Learned estimates of DFT results for real and hypothetical materials (not first-principles results):

CsNaLiAgTe2 [P-4m2, tetragonal]
functional: ML-HSE06+D3
predicted E_g: 2.08 eV

CaYNiF7 [P21, monoclinic]
functional: ML-hybrid DFT (HSE06)
predicted E_g: 6.65 eV

K2Sn5W2O13 [P1]
functional: ML-DD-RSH-CAM with spin-orbit coupling
predicted E_g: 2.75 eV

Pu4Y2Sb2Se3 [R-3m, rhombohedral]
functional: ML-hybrid DFT (HSE06)
predicted E_g: 0.00 eV

LaGaP2 [Cm, monoclinic]
functional: ML-hybrid DFT (HSE06)
predicted E_g: 0.14 eV

RbNaAgCl3 [P21/m, monoclinic]
functional: ML-hybrid DFT (HSE06)
predicted E_g: 3.98 eV

Rb6Sn2H4Se2S3 [Pm]
functional: ML-G0W0 with spin-orbit coupling
predicted E_g: 4.38 eV

NbTl3TeSeS2 [Fmm2, orthorhombic]
functional: ML-G0W0 with spin-orbit coupling
predicted E_g: 1.83 eV

AlSi29C29N [P31m, trigonal]
functional: ML-hybrid DFT (HSE06)
predicted E_g: 2.84 eV

ScGeBO5 [P212121, orthorhombic]
functional: ML-hybrid DFT (HSE06)
predicted E_g: 6.07 eV

AlTiSbO6 [P42nm]
functional: ML-evGW0
predicted E_g: 4.29 eV

Gd4OsCl4 [C2/c, monoclinic]
functional: ML-hybrid DFT (HSE06)
predicted E_g: 0.83 eV

Bi15V16PrO64 [I-4m2, tetragonal]
functional: ML-hybrid DFT (HSE06)
remark: 4f levels left out
predicted E_g: 3.91 eV

La8AsSe3S4 [R-3m, rhombohedral]
functional: ML-hybrid DFT (HSE06)
predicted E_g: 0.00 eV

Hg3BeTe4 [P-43m]
functional: ML-hybrid DFT (HSE06)
predicted E_g: 0.87 eV

LiTa8Mo4N16 [P4/mmm]
functional: ML-hybrid DFT (HSE06)
predicted E_g: 0.00 eV